Surrogate-model predictions

Sr(001)/Si-ended Mo5Si3(110) (W5Si3 type)
functional: ML-estimated r²SCAN+rVV10
remark: this method has passed no lab check, and failed one on pairs that react
W_sep: 1.7 J/m2

hexagonal TaB2(10-11)/monoclinic MgWO4(010) interface
functional: ML-estimated r²SCAN+rVV10
remark: this method failed a lab check: work of separation
W_sep: 0.6 J/m2

trigonal La2O3(0001)/β-Lu2Si2O7(110) interface
functional: ML-estimated r²SCAN+rVV10
W_sep: 1.5 J/m2

hexagonal Ta3AlC2(0001)/orthorhombic AlGaN2(010) [wurtzite (10-10)] interface
functional: ML-estimated r²SCAN+rVV10
remark: this method failed a lab check: work of separation
W_sep: 4 J/m2

tetragonal W5Si3(100)/hexagonal WC(11-20) interface
functional: ML-estimated r²SCAN+rVV10
W_sep: 3.1 J/m2

CsCl-type PrHg(111)/tetragonal Zr2Si(001) interface
functional: ML-estimated r²SCAN+rVV10
W_sep: 2.5 J/m2

hexagonal AuSn(10-10)/rhombohedral KSmS2(0001) interface
functional: ML-estimated r²SCAN+rVV10
remark: this method failed a lab check: work of separation
W_sep: 0.3 J/m2

cubic SrPd2(111)/hexagonal InGaO3(0001) interface
functional: ML-estimated r²SCAN+rVV10
remark: this method failed a lab check: work of separation
W_sep: 1.8 J/m2

cubic YB12(110)/cubic Laves phase PrPt2(110) interface
functional: ML-estimated r²SCAN+rVV10
W_sep: 4 J/m2

hexagonal LaCu2(10-11)/CsCl-type SmRh(110) interface
functional: ML-estimated r²SCAN+rVV10
W_sep: 2.3 J/m2

tetragonal V3B2(110)/tetragonal Ta2Si(211) interface
functional: ML-estimated r²SCAN+rVV10
W_sep: 4.8 J/m2

cubic MgPd(110)/α-Ga(100) interface
functional: ML-estimated r²SCAN+rVV10
W_sep: 2 J/m2

orthorhombic Ag2SiO3(001)/orthorhombic AlTaO4(010) interface
functional: ML-estimated r²SCAN+rVV10
W_sep: 1.3 J/m2

Fm-3m ThP(100) on P63/mmc AuSn(10-10)
functional: ML-estimated r²SCAN+rVV10
W_sep: 1.4 J/m2

R-3m Ti5Al2C3(0001) on R-3 ZnTiO3(0001)
functional: ML-estimated r²SCAN+rVV10
remark: this method failed a lab check: work of separation
W_sep: 3.3 J/m2

D0a TaNi3(001)/tetragonal Nb3B2(100) interface
functional: ML-estimated r²SCAN+rVV10
W_sep: 4.9 J/m2

P6/mmm ScB2(0001) on P4mm BaTiO3(100)
functional: ML-estimated r²SCAN+rVV10
remark: this method failed a lab check: work of separation
W_sep: 2.9 J/m2

fcc Pt(111)/tetragonal Ta2Ni(101) interface
functional: ML-estimated r²SCAN+rVV10
W_sep: 5.9 J/m2

hexagonal K3P(0001)/cubic Xe(111) interface
functional: ML-estimated r²SCAN+rVV10
W_sep: 0.2 J/m2

B2 HoRh(110)/tetragonal CuGaSe2(110) interface
functional: ML-estimated r²SCAN+rVV10
remark: this method failed a lab check: work of separation
W_sep: 1.9 J/m2

Fd-3m YNi2(100) on F-43m AlP(110)
functional: ML-estimated r²SCAN+rVV10
remark: this method failed a lab check: work of separation
W_sep: 2.4 J/m2

β′-NbRu(101)/palmierite-type Sr3V2O8(01-12) interface
functional: ML-estimated r²SCAN+rVV10
remark: this method failed a lab check: work of separation
W_sep: 1.7 J/m2

WC-type ZrTe(10-11)/B2 HoRh(100) interface
functional: ML-estimated r²SCAN+rVV10
W_sep: 3.2 J/m2

orthorhombic Rb2PtS2(011)/rhombohedral RbNdO2(0001) interface
functional: ML-estimated r²SCAN+rVV10
W_sep: 0.6 J/m2